{"formula": "PbSi(PO₄)₂(111) surface", "sg": "C2/c", "case": "from the bulk band edges", "xc": "ML-DFT (r2SCAN)", "ionization energy [eV]": 8.3}
{"formula": "RbNaPaNbSb₄", "sg": "P-3", "xc": "ML-r2SCAN+rVV10", "electron band mass [m_e]": 1.5}
{"formula": "Sr₃Y₂In₇Au₉", "sg": "P-62c", "xc": "ML-DFT (r2SCAN)", "E_f [eV atom⁻¹]": -0.7}
{"formula": "Y₂TaO₅(201) surface", "sg": "P4₂/m", "case": "from the bulk band edges", "xc": "ML-hybrid DFT (HSE06)", "ionization energy [eV]": 4.7}
{"formula": "Cu", "sg": "Fm-3m", "case": "dilute Ru solute", "xc": "ML-DFT (r2SCAN)", "solution enthalpy referenced to the pure solute element [eV]": 1.1}
{"formula": "U2Zn2Se", "sg": "R-3m", "case": "(01-18) surface", "xc": "ML-r2SCAN+rVV10", "vacuum work function [eV]": 3.5}
{"formula": "Cu8Te4Rh3Pb", "sg": "P-1", "xc": "ML-DFT (r2SCAN)", "E_f [eV atom⁻¹]": -0.1}
{"formula": "BaV₁₀S₁₆", "sg": "P-1", "xc": "ML-DFT (r2SCAN)", "bulk elastic modulus [GPa]": 61}
{"formula": "amorphous HfTaCaAlOx (Hf:Ta:Ca:Al = 56:20:13:11)", "xc": "ML-r2SCAN with HSE06's shift", "remark": "a learned potential made the glass; this method failed a lab check", "predicted optical band gap (Tauc) [eV]": 5.1}
{"formula": "HfC contact to AlAs (001)", "xc": "ML-DFT (r2SCAN)", "interfacial energy per unit area (γ_int) [J m⁻²]": 1.1}
{"formula": "Fr3PaS4", "sg": "Cmmm", "xc": "ML-r2SCAN+rVV10", "electron band mass [m_e]": 5}
{"formula": "CdSiSb2", "sg": "I-42d", "xc": "ML-r2SCAN+rVV10", "electron band mass [m_e]": 0.06}
{"formula": "LiAcOI2", "sg": "P4/nmm", "case": "interstitial I, in the growth that favours it most", "xc": "ML-r2SCAN with HSE06 band edges", "remark": "further charges may be stable", "ΔH_f (E_F = E_VBM + E_g/2) [eV]": 3.2}
{"formula": "OCoGa", "sg": "Fmmm", "xc": "ML-DFT (r2SCAN)", "plasma energy [eV]": 2.4}
{"formula": "Ba₂Ca₅Ti₆O₁₉(010) surface", "sg": "Cmc2₁", "case": "from the bulk band edges", "xc": "ML-hybrid DFT (HSE06)", "ionization energy [eV]": 6.5}
{"formula": "La₃ScO₆", "sg": "R-3", "case": "oxygen-site chlorine", "xc": "ML-hybrid DFT (HSE06)", "remark": "further charges may be stable", "trap level E_t − E_v (0/-) [eV]": 5.2}
{"formula": "a-HfO₂ with a largely disordered Si₃Zr overlayer, with 7 O/nm² at the interface", "xc": "ML-DFT (r2SCAN)", "remark": "a learned potential made the glass", "ideal work of separation with unrelaxed surfaces [J m⁻²]": 3.0}
{"formula": "RbBa₂NpO₅", "sg": "C2/c", "xc": "ML-r2SCAN+U and HSE06", "static dielectric constant κ": 15}
{"formula": "Fe₂MoO₆", "sg": "P4₂/mnm", "xc": "ML-r2SCAN+U", "E_f [eV atom⁻¹]": -1.8}
{"formula": "LiHfZrNiF₁₁", "sg": "Pnma", "xc": "ML-hybrid DFT (HSE06)", "electronic dielectric constant": 2.3}
{"formula": "crystalline PtN on amorphous ZrO2 with 2 O/nm² between them", "xc": "ML-DFT (r2SCAN)", "remark": "a learned potential made the glass", "ideal work of separation with unrelaxed surfaces [J m⁻²]": 2.6}
{"formula": "Ca4TiN4", "sg": "P-1", "case": "N vacancy", "xc": "ML-hybrid DFT (HSE06)", "remark": "further charges may be stable", "trap level E_t − E_v (+/0) [eV]": 2.3}
{"formula": "Sr3CuZn3", "sg": "Imm2", "case": "(010) surface", "xc": "ML-DFT-PBEsol", "vacuum work function [eV]": 2.5}
{"formula": "MnV2O6", "sg": "C2/m", "xc": "ML-r2SCAN+rVV10", "remark": "without LO-TO splitting", "highest Γ-point phonon frequency [cm^-1]": 883}
{"formula": "orthorhombic ScAlN₂ (010) [wurtzite (10-10)]/tetragonal CuInSe₂ (110) stack", "xc": "ML-r2SCAN+rVV10 with HSE06 band edges", "barrier height for holes going from ScAlN₂ to CuInSe₂ [eV]": -1.1}
{"formula": "NbMo₂O₃", "sg": "P4/mmm", "xc": "ML-DFT (r2SCAN)", "elastic shear modulus [GPa]": 137}
{"formula": "YRh on β-Ga2O3(100)", "xc": "ML-r2SCAN with HSE06 band edges", "remark": "this method failed a lab check", "electron barrier height [eV]": 0.1}
{"formula": "SrCaRhP", "sg": "Amm2", "xc": "ML-DFT-PBEsol", "elastic shear modulus [GPa]": 26}
{"formula": "perovskite NdScO₃ (100)/hexagonal MoTe₂ (0001)", "xc": "ML-r2SCAN+rVV10", "remark": "this method failed a lab check", "ideal work of separation (W_sep) [J m⁻²]": 0.4}
{"formula": "KHf8B6AsN5", "sg": "P3m1", "xc": "ML-DFT (r2SCAN)", "bulk elastic modulus [GPa]": 161}
{"formula": "P21/m PbTi3O7(100) on P63/mmc InSe(0001)", "xc": "ML-r2SCAN+rVV10", "remark": "this method failed a lab check", "ideal work of separation (W_sep) [J m⁻²]": 0.3}
{"formula": "Pr2Ni7", "sg": "I41/amd", "xc": "ML-DFT (r2SCAN)", "remark": "4f levels left out", "predicted band gap [eV]": 0.0}